{"compound": "Hg2AlCr3S8", "space_group": "R-3m, No. 166", "method": "ML-r²SCAN", "estimated bandgap energy [eV]": 1.28}